Learned estimates of DFT results for possibly hypothetical materials

Formula  Space group  Functional  Static permittivity
BaRe2SiTe2S2  C2, No. 5  ML-r2SCAN and r2SCAN+rVV10  16.1
CoCr2O4 (cobalt(II) chromite)  Fd-3m, No. 227  ML-r2SCAN and r2SCAN+rVV10  10.0
K3Na3PbO5  Cm, No. 8  ML-DFT (r2SCAN)  8.6
Li6MnV2O6  P-3m1  ML-r2SCAN+U and HSE06  11.9
Sr6Gd2YP3O18  P-1, No. 2  ML-PBEsol+U  17.7
Ca3MgSe4  P4/mmm, No. 123  ML-DFT (r2SCAN)  19.0
Na14LaH7S7IBr8  P4mm, No. 99  ML-r2SCAN and r2SCAN+rVV10  7.1
CuTa2O6 (copper(II) tantalate)  Imm2, No. 44  ML-DFT (r2SCAN)  56.8
H27C24SeN4Cl3O5  P3, No. 143  ML-DFT (r2SCAN)  4.00
PrGdS3  Cmcm, No. 63  ML-r2SCAN and r2SCAN+rVV10  18.5
Sr10Hf3Ti5Ge2O30  P21/c  ML-DFT (r2SCAN)  77
Ba24Sr7ZnO32  R3m, No. 160  ML-DFT (r2SCAN)  36.6